# Estimates from a network trained on simulations for materials that may not exist (not simulated directly)

We ran ML-r2SCAN+rVV10 with HSE06 band edges on monolayer HfSe2 on IrTe2 (remark: this method failed a lab check) and found that its electron barrier is 0.30 eV.